Rough figures, taken from calculations and perturbed at random

formula & space group & system & theory & remark & result \\
\hline
m-HfO2 & - & Sc-Y pair (Sc(Hf)–Y(Hf)) & approximate HSE & the host may rearrange around Sc_Hf–Y_Hf(+1); the host may rearrange around Sc_Hf(+1) & pair binding energy for Sc(Hf) (q = +1) + Y(Hf) (q = 0) → (Sc(Hf)–Y(Hf)) (q = +1) (energy cost of separating the pair) 1.4 eV \\
4H-SiC & P63mc & S on C's site next to interstitial N & approximate HSE & N_i can rearrange into a lower defect & pair binding energy for S(C) (q = 0) + N(i) (q = -1) → (S(C)–N(i)) (q = -1) (energy cost of separating the pair) 0.84 eV \\
2H-AlN & - & vacancy-H pair (V(Al)–H(i)) & approximate HSE & - & (0/-1) defect level above the top of the valence band 1.38 eV \\